Estimates, from a fitted model

# ML-estimated forbidden gap [electronvolts]; ML-estimated Debye temperature θ_D [K]; ML-estimated elastic modulus [GPa]; ML-estimated average atomic volume [Å^3]; ML-estimated formation enthalpy [eV/at.]
SnH₂SO₆ is 5.09 371 62 10.98 -1.50
Y₀.₂₅La₀.₇₅TlSe₂ (P3̄m1, trigonal) is 1.78 175 52 30.6 -1.54
Cu₂Sn₀.₃Si₀.₇S₃ is 1.83 326 83 18.48 -0.53
MgZr2(PO5)2 is 5.79 592 179 12.08 -3.22
Cs2Sn2Cl0.06Br2.94F3 is 3.19 136 19.5 30.7 -2.04
K₃NbO₄ (P2/c, monoclinic) is 4.68 301 45.5 18.31 -2.43
Cs₀.₂Li₁.₈Si₃O₇ is 7.70 576 98 12.17 -3.01
EuErCu₀.₈K₀.₂S₃ is 1.87 262 80 22.3 -1.99
NaB₃P₀.₄As₁.₆S₁₀ is 2.79 243 26.3 21.9 -0.49
La₀.₂₅Gd₀.₇₅MgO₂.₉₆₈ is 5.48 504 208 11.93 -3.35
SrCuSeF₀.₈₅Cl₀.₁₅ is 2.72 278 78 18.76 -2.17
K₂GeO₃ is 4.83 333 54 17.18 -2.08
EuDyCuS₃ is 1.87 266 83 21.7 -1.93
HoFe0.2Cr0.8O3 is 2.36 507 239 11.07 -3.13
SbF₅ is 6.38 234 34.3 15.06 -2.26
Mg₃ScCdInTe₇ is 1.38 183 41.0 30.9 -0.87
CsSn0.62Ge0.38I3 is 1.30 118 18.4 44.7 -1.00
CaCo(IO₃)₄ is 3.14 266 55 14.84 -0.85
Ga₀.₃In₀.₇Sb is 0.27 220 61 32.4 -0.15
Rh₂S₂O₇ is 2.60 352 92 12.46 -1.12
Al₄S₅ is 2.64 438 92 18.43 -1.19
C₀.₂₅Si₀.₇₅ is 1.13 785 232 14.34 0.00
Hg₃WS₂O₇ is 3.03 185 43.0 17.20 -1.21
Zn₂SeO is 2.34 317 90 16.83 -1.27
CsTi₀.₁H₃Se₁.₉O₆ is 4.31 220 26.4 14.63 -1.20
Sr₂MgGaAs₃ is 1.07 278 76 25.7 -1.00
RbZn₂BF₂O₃ (R32, rhombohedral) is 6.17 285 50.0 15.74 -2.45
PbGa₂O₆ is 2.33 434 189 11.32 -1.54
GaBiSeO₆ is 3.63 406 156 12.32 -1.35
CuGeC0.1Ir0.9S4 is 1.32 303 97 18.12 -0.46
Co4Ti2O7(OH)2 is 2.24 475 137 9.92 -1.93
Mg0.4Ca0.6HN is 3.49 517 92 11.44 -0.79